Properties predicted by machine learning (not calculations):

ML-r2SCAN+rVV10 run on Ca₄In₁₃Bi₁₁Rh₁₂ (P3m1, trigonal) finished: crystal density = 9.5 g/cm^3
ML-DFT (r2SCAN) run on Ba₂Hf₂N₅ (C2/m, monoclinic) finished: Im ε_inter at ħω = 2 eV = 2.80